HfCuGe in F-43m, cubic by ML-HSE06 hybrid DFT => estimated band gap 0.00 eV
Ru6RhCu11O24 in P1, triclinic by ML-HSE06 hybrid DFT => estimated band gap 0.66 eV
ZnCu2SiSeS3 in P1, triclinic by ML-HSE06 hybrid DFT => estimated band gap 2.59 eV
WV2Mg4O12 in R3m, rhombohedral by ML-HSE06 hybrid DFT => estimated band gap 4.35 eV
C20H22Mn2N2O14 in P-1, triclinic by ML-HSE06 hybrid DFT => estimated band gap 3.04 eV
LaCO3 in P21/m, monoclinic by ML-G0W0 with spin-orbit coupling => estimated band gap 6.56 eV
Ni2CoP2O8 in P3, trigonal by ML-HSE06 hybrid DFT => estimated band gap 4.57 eV
Zn2Au2Ba in P4/mmm, tetragonal by ML-HSE06 hybrid DFT => estimated band gap 0.00 eV
HgSr2P2 in Cmc21, orthorhombic by ML-HSE06 hybrid DFT => estimated band gap 1.08 eV
C11H4O3S2 in P21, monoclinic by ML-HSE06 hybrid DFT => estimated band gap 2.36 eV
In3La5Sr2S14 in R3m, rhombohedral by an ML model of an optimally tuned hybrid with spin-orbit coupling => estimated band gap 2.99 eV
C6H16I2N2Pd in C2/c by ML-HSE06 hybrid DFT => estimated band gap 3.08 eV
IrCrBr6 in P-31c, trigonal by ML-HSE06 hybrid DFT => estimated band gap 2.42 eV
UPtRbTe3 in Cmcm, orthorhombic by ML-HSE06 hybrid DFT => estimated band gap 0.00 eV
PbFe7Sc7O22 in Pnma, orthorhombic by ML-HSE06 with spin-orbit coupling => estimated band gap 2.64 eV
calcium magnesium silicide in P4/nmm, tetragonal by ML-HSE06 hybrid DFT => estimated band gap 0.23 eV